Output of a DFT surrogate for known or invented materials (not calculations)

| Crystal | Method | Remark | DC dielectric constant |
|---|---|---|---|
| amorphous AgSeS (atomic ratio Ag:Se:S = 15:78:7) | ML-r2SCAN | a learned potential made the glass | 15.8 |
| amorphous Si71Mg14P11Na4 oxide | ML-r2SCAN | a learned potential made the glass | 4.66 |
| amorphous Ti74Si26 oxynitride with 53% N | ML-r2SCAN | a learned potential made the glass | 25.4 |
| amorphous Hf24Zr12.9O41.6N21.5 | ML-r2SCAN | a learned potential made the glass | 25.2 |
| amorphous TaTeSe (atomic ratio Ta:Te:Se = 36:21:43) | ML-r2SCAN | a learned potential made the glass | 18.3 |
| amorphous C56H29Si6N9 at 2.795 g/cm³ | ML-r2SCAN | a learned potential made the glass | 9.0 |
| amorphous Si15.4B10.2Ti9.5O65 | ML-r2SCAN | a learned potential made the glass | 6.04 |
| amorphous InN (atomic ratio In:N = 95:5, ρ = 2.375 g/cm³) | ML-r2SCAN | a learned potential made the glass | 22.6 |
| amorphous HfO (atomic ratio Hf:O = 57:43, ρ = 1.778 g/cm³) | ML-r2SCAN | a learned potential made the glass | 18.1 |
| amorphous Sc18.2Ta15.5O66.2 | ML-r2SCAN | a learned potential made the glass | 20.3 |
| amorphous SbSeS (atomic ratio Sb:Se:S = 9:30:61) | ML-r2SCAN | a learned potential made the glass | 7.6 |
| amorphous Hf38Sn37In25 oxide | ML-r2SCAN | a learned potential made the glass | 16.5 |
| amorphous Sn20.1In13.3Ga2.5O64 | ML-r2SCAN | a learned potential made the glass | 15.1 |
| amorphous Si16.8Sc12.9B9.4O48N12.8 | ML-r2SCAN | a learned potential made the glass | 8.8 |
| amorphous AgSnTeSe (atomic ratio Ag:Sn:Te:Se = 23:12:40:25) | ML-r2SCAN | a learned potential made the glass | 28.0 |
| amorphous Si80Fe10B5Ni5 oxide | ML-r2SCAN | a learned potential made the glass | 4.27 |
| amorphous GeSiSe (atomic ratio Ge:Si:Se = 29:22:49) | ML-r2SCAN | a learned potential made the glass | 12.3 |
| amorphous Si21.5P10.1O68.4 | ML-r2SCAN | a learned potential made the glass | 4.16 |
| amorphous S96Ba4 oxide | ML-r2SCAN | a learned potential made the glass | 6.30 |
| amorphous Ge35Te37Se28 | ML-r2SCAN | a learned potential made the glass | 17.5 |
| amorphous Al63La37 oxynitride with 18% N | ML-r2SCAN | a learned potential made the glass | 15.8 |
| amorphous GaTeSe (atomic ratio Ga:Te:Se = 23:22:55) | ML-r2SCAN | a learned potential made the glass | 18.0 |
| amorphous Hf26.6La13.7O31.6N28.1 | ML-r2SCAN | a learned potential made the glass | 24.8 |
| amorphous Ba25.5Ti11.7Zr4.6O58.2 | ML-r2SCAN | a learned potential made the glass | 15.9 |
| amorphous Al24.4Si7.4Ta7O46.6N14.7 | ML-r2SCAN | a learned potential made the glass | 10.2 |
| amorphous Te24.6B4.8Hf4.8O65.9 | ML-r2SCAN | a learned potential made the glass | 17.9 |
| amorphous GeAsSbSe (atomic ratio Ge:As:Sb:Se = 8:9:26:57) | ML-r2SCAN | a learned potential made the glass | 18.5 |
| amorphous Zr18.2Y11.6Al6.5O63.6 | ML-r2SCAN | a learned potential made the glass | 19.7 |
| amorphous Si48K24P23B5 oxide | ML-r2SCAN | a learned potential made the glass | 5.09 |
| amorphous Hf18.1Lu17.3Si5.8O29.4N29.4 | ML-r2SCAN | a learned potential made the glass | 19.3 |
| amorphous Ag78Al14Ga8 oxide | ML-r2SCAN | a learned potential made the glass | 15.3 |
| amorphous Si69Nb31 oxide | ML-r2SCAN | a learned potential made the glass | 6.52 |